Rough figures, taken from calculations and perturbed at random

approximate HSE06 predicts that Ga migration by the interstitial mechanism in ZnS (F-43m) (zinc-blende, charge +1) has a migration barrier (in all three dimensions) of 0.52 eV.

approximate HSE06 gives a V_In vacancy paired with a H atom at an interstitial site in InGaZnO4 (P2/m) (an ordered alloy) a -1/-2 transition level relative to the CBM (downward) of 1.68 eV.

approximate HSE06 gives a complex of the S_O substitutional defect and one Cu atom in an interstitial position at nearest-neighbour separation in α-quartz SiO2 (P3221) (remark: S_O–Cu_i(+2) is lower with its parts further apart) a position of the +2/+1 level above the VBM of 0.81 eV.

approximate HSE06 predicts that Ta on the Zr sublattice in the first coordination shell of the Sc-on-Zr substitution in monoclinic ZrO2 has a neutral binding energy of 4.43 eV.

approximate HSE06 gives a single C atom replacing O next to one Cl atom in place of a host O atom in beta-Ga2O3 (remark: C_O–Cl_O(+5) may not be converged; the host may rearrange around C_O–Cl_O(+5)) a binding energy (attraction positive) for C_O(+4) + Cl_O(+1) → C_O–Cl_O(+5) of -1.58 eV.

approximate HSE06 predicts that substitutional Na on the Mg site directly beside a vacant O site in MgO (Fm-3m) has a binding energy (positive if they attract) (Fermi level at mid-gap) of 0.51 eV.

approximate HSE06 gives Ti occupying one Hf site next to the N_O substitutional defect in Hf0.5Zr0.5O2 in hafnia's polar orthorhombic form, with Hf and Zr in alternate (001) planes (remark: the host may rearrange around N_O–Ti_Hf(+5)) a distance of the +5/+3 level below the conduction band of 4.07 eV.

approximate HSE06 gives a nearest-neighbor pair of substitutional silicon on the hafnium sublattice and an aluminum atom occupying a hafnium site in HfO2 (Pca21) a transition level for -1/-3 relative to the VBM of 5.18 eV.